Predictions of a model fitted to DFT (not first-principles results)

With ML-r2SCAN, we obtain for LiMn2SbO4 (space group C2/c) (remark: without LO-TO splitting) a highest Γ-point phonon frequency of 567 cm-1.
With ML-HSE06 + spin-orbit coupling, we obtain for GaP0.375Sb0.625/In0.625Ga0.375As on InP(001) (remark: this method failed a lab check) a conduction band step from GaP0.375Sb0.625 to In0.625Ga0.375As of -0.77 eV.
With ML-r2SCAN, we obtain for the (011) surface of Ca2Si (space group Pnma) a surface energy σ of 0.81 J/m^2.
Calculations on Pmc21 InGaN2(100) [wurtzite (11-20)] on R-3 BiI3(01-12) with ML-r2SCAN+rVV10 with HSE06 band edges yield a valence band step from BiI3 to InGaN2 of 0.18 eV.
With ML-r2SCAN+rVV10, we obtain for the (111) surface plane of zirconium tin antimonide Zr2SnSb3 (space group P-4m2, #115) a workfunction of 4.43 eV.
Calculations on In0.5Al0.125Ga0.375As/In0.1875Al0.8125As0.75Sb0.25 (substrate: In0.125Al0.875As(001)) with ML-HSE06 + spin-orbit coupling (remark: this method failed a lab check) yield a valence band step from In0.1875Al0.8125As0.75Sb0.25 to In0.5Al0.125Ga0.375As of 0.02 eV.
With ML-r2SCAN+rVV10, we obtain for Cl and Sb on each other's sites in Na2LiSbCl6 (space group R3) (charge: 0) a site-exchange energy for two neighboring atoms of 2.78 eV.
With ML-HSE06 + spin-orbit coupling, we obtain for AlAs/InP on GaAs0.1875Sb0.8125(110) (remark: this method failed a lab check) a valence band step from InP to AlAs of 0.06 eV.